Predictions of a model fitted to DFT for real and hypothetical materials (not first-principles results).

The (101̄1) surface of BiPd₃ [P6₃/mmc] was studied in ML-r2SCAN meta-GGA, where its surface energy γ equals 1.04 J m-2.
P-3m1 HfS2(0001) on Cmcm Ta3N5(023) was studied in ML-r2SCAN+rVV10 with HSE06 band edges, where its Ev(film) - Ev(substrate) equals -0.80 eV.
the amorphous Sc₀.₆Ge₀.₄O₁.₇/GaN interface was studied in ML-r2SCAN with hybrid band edges (remark: a learned potential made the glass; this method failed a lab check), where its Ec(insulator) - Ec(semiconductor) equals 1.67 eV.
Within ML-r2SCAN+rVV10, AsBr₆NaTl₂ [R3̄] is found to have a predicted Eg of 2.92 eV.
BaSrAlTaO6 [Pmna] was studied in ML-r2SCAN meta-GGA, where its formation energy per atom equals -3.35 eV per atom.
Germanium diffusion via vacancies in Cu₄Ge₂Y₃ [P6̄2m] (path: the easiest) was studied in ML-r2SCAN on a learned potential's paths, where its migration energy barrier equals 1.33 eV.
The (131) surface of AuNbNi₃ [Cmcm] was studied in ML-r2SCAN meta-GGA, where its electron work function equals 4.84 eV.
Within ML-RPBE, the (112) surface of Cu3MgS4 [I-42m] is found to have an OH adsorption energy (RPBE) of 0.40 eV.
Within ML-r2SCAN+rVV10, CaSeSrTe [Pmmn] is found to have an effective mass of a hole (m*h) of 0.62 mₑ.
BaTe₃ (100) deposited on AlP (110) was studied in ML-r2SCAN+rVV10 with HSE06 band edges, where its Ev(film) - Ev(substrate) equals 0.57 eV.
Within ML-r2SCAN meta-GGA, the (100) surface of Ge₂Y₂Zn [P4/mbm] is found to have an electron work function of 3.93 eV.
Within ML-DD-RSH-CAM, germanium at the oxygen position in DyI₃O₉ [P2₁/c] (remark: further charges may be stable; 4f levels left out) is found to have an acceptor level (0/−1) above Ev of 4.23 eV.
The (010) surface of NiTiZr [Cmcm] was studied in ML-RPBE, where its OH adsorption energy (RPBE) equals -1.98 eV.
Within ML-r2SCAN+rVV10, the (401̄) surface of N₂Sn₂Zr₃ [C2/m] is found to have an electron work function of 3.86 eV.
Bi₃La₁₂O₂₈Pa [C2/m] was studied in ML-r2SCAN+rVV10, where its predicted Eg equals 2.09 eV.
CuCaAuF6 [C2/c] was studied in ML-r2SCAN meta-GGA, where its predicted Eg equals 0.77 eV.